Calculated results with some random noise added

Formula, Case, Method, Charge-state transition level (0/-1) referenced to the VBM [eV]
ferroelectric orthorhombic hafnium dioxide, substitutional Y impurity at the Hf site neighboring a substitutional C impurity at the O site, approximate HSE06, 3.69